Learned estimates of DFT results for known or invented materials (not first-principles results).

Calculations on Ca2Al3PdZn4 [P42/mnm] with ML-r²SCAN yield a mean sound speed of 2.72 km/s.
With ML-r²SCAN, we obtain for Dy3Si2O6Cl5 [C2/m] a mean sound speed of 2.83 km/s.
Calculations on Al2CoNi [P4/mmm] with ML-r²SCAN yield a mean sound speed of 4.60 km/s.
Calculations on SrAgAs [P63/mmc] with ML-r2SCAN+rVV10 yield a mean sound speed of 2.69 km/s.
Calculations on B3AsS3 [Cm] with ML-r²SCAN yield a mean sound speed of 5.28 km/s.
Calculations on Sn2SbAs [R-3m] with ML-r²SCAN yield a mean sound speed of 2.44 km/s.
With ML-r²SCAN, we obtain for Sr2LaZr3Sb12 [R-3m] a mean sound speed of 2.39 km/s.
Calculations on Mn2Co4Si2C [Fmmm] with ML-r²SCAN yield a mean sound speed of 4.13 km/s.
With ML-r²SCAN, we obtain for Sc3CuS2 [Immm] a mean sound speed of 3.97 km/s.
Calculations on Li2SrSiO4 [P-4m2] with ML-r²SCAN yield a mean sound speed of 4.47 km/s.
With ML-r²SCAN, we obtain for HfW5In4 [P4/mmm] a mean sound speed of 2.49 km/s.
Calculations on InSb2Te [C2] with ML-r²SCAN yield a mean sound speed of 1.59 km/s.
Calculations on Sr4Mo2CuCd [P-6m2] with ML-r2SCAN+rVV10 yield a mean sound speed of 1.83 km/s.
With ML-r²SCAN, we obtain for Ba2PdFe8 [P4/mmm] a mean sound speed of 2.13 km/s.
Calculations on LaPdSn2 [P4/mmm] with ML-r²SCAN yield a mean sound speed of 2.32 km/s.
Calculations on Cu2CdSiTe2S2 [C2] with ML-r²SCAN yield a mean sound speed of 2.53 km/s.
Calculations on C6H12Cl4N2O2Sn [P-1] with ML-r2SCAN+rVV10 yield a mean sound speed of 2.00 km/s.
Calculations on Bi2PS3 [P212121] with ML-r²SCAN yield a mean sound speed of 1.63 km/s.
Calculations on Y2Pd3Ag [P63/mmc] with ML-r²SCAN yield a mean sound speed of 2.34 km/s.
With ML-r²SCAN, we obtain for Cu4TaNi5 [P4/mmm] a mean sound speed of 2.95 km/s.
With ML-r²SCAN, we obtain for LuP3O9 [Cc] a mean sound speed of 3.18 km/s.
Calculations on BaGa2Al2 [I4/mmm] with ML-r²SCAN yield a mean sound speed of 3.20 km/s.
Calculations on Zr4AlCu15Pt3 [P63mc] with ML-r²SCAN yield a mean sound speed of 2.89 km/s.
With ML-r2SCAN+U, we obtain for Fe2Mn3W(PO4)6 [P1] a mean sound speed of 3.51 km/s.